Output of a DFT surrogate for possibly hypothetical materials

ML-r²SCAN+U gives FeMoPoO₆ in P3̄1c, trigonal a zero-point energy (ZPE) of 61.2 meV per atom.
ML-r²SCAN predicts that Ba₃P₃N₇ in P2/c, monoclinic has a zero-point energy (ZPE) of 86 meV per atom.
ML-r²SCAN+rVV10 predicts that the calcium iridium chloride CaIrCl₆ in C2/c, monoclinic has a zero-point energy (ZPE) of 34.1 meV per atom.
ML-r²SCAN gives Sr₂CuTe₂F₂ in P4̄m2, tetragonal a zero-point energy (ZPE) of 27.6 meV per atom.
ML-r²SCAN+U predicts that Ca2MnSi2O7 in P-421m has a zero-point energy (ZPE) of 78 meV per atom.
ML-r²SCAN+rVV10 gives TeS2 in R-3m a zero-point energy (ZPE) of 29.5 meV per atom.
ML-r²SCAN+U gives V₁₂Ni₁₁Ge₃O₄₉ in Ama2, orthorhombic a zero-point energy (ZPE) of 74.4 meV per atom.
ML-r²SCAN+rVV10 predicts that KSbTe₂ in Fd3̄m, cubic has a zero-point energy (ZPE) of 16.1 meV per atom.
ML-r²SCAN gives the platinum ruthenium hydride Pt₂RuH₆ in Fm3̄m, cubic a zero-point energy (ZPE) of 151 meV per atom.
ML-r²SCAN gives the sodium praseodymium sulfide NaPrS₂ in I4₁/amd, tetragonal a zero-point energy (ZPE) of 31.1 meV per atom.
ML-r²SCAN predicts that CsK₃TiSiF₁₂ in P1, triclinic has a zero-point energy (ZPE) of 52.6 meV per atom.
ML-r²SCAN+U predicts that the sodium chromium nickel fluoride Na₃CrNi₃F₁₂ in R3, rhombohedral has a zero-point energy (ZPE) of 51.6 meV per atom.
ML-r²SCAN gives Zr6Si5 in Ibam a zero-point energy (ZPE) of 41.7 meV per atom.
ML-r²SCAN predicts that the scandium selenide ScSe₂ in P6₃/mmc, hexagonal has a zero-point energy (ZPE) of 28.7 meV per atom.
ML-r²SCAN gives MgCoSn intermetallic in P4/nmm, tetragonal a zero-point energy (ZPE) of 32.8 meV per atom.
ML-r²SCAN gives LiAuCl4 in I4/mcm a zero-point energy (ZPE) of 33.2 meV per atom.
ML-r²SCAN gives the lanthanum palladium sulfide LaPd₂S₆ in P3̄1m, trigonal a zero-point energy (ZPE) of 38.6 meV per atom.
ML-r²SCAN predicts that Ti₂Ni₂Mg intermetallic in P4₂/mnm, tetragonal has a zero-point energy (ZPE) of 37.2 meV per atom.
ML-r²SCAN gives TaPt₇ intermetallic in Fm3̄m, cubic a zero-point energy (ZPE) of 21.5 meV per atom.
ML-r²SCAN gives ordered Hg₀.₂₅Zn₀.₇₅S in Pmn2₁, orthorhombic a zero-point energy (ZPE) of 36.5 meV per atom.
ML-r²SCAN gives ordered BeTiAs₁.₅P₀.₅ in C2, monoclinic a zero-point energy (ZPE) of 52.2 meV per atom.
ML-r²SCAN predicts that the cobalt molybdenum carbide Co₆Mo₂₃C₉ in Pmmn, orthorhombic has a zero-point energy (ZPE) of 52.6 meV per atom.
ML-r²SCAN+rVV10 predicts that Cs₂MnGeCl₆ in Fm3̄m, cubic has a zero-point energy (ZPE) of 22.0 meV per atom.
ML-r²SCAN+rVV10 predicts that Ca₂S₂Sb₃ in C2/m, monoclinic has a zero-point energy (ZPE) of 27.9 meV per atom.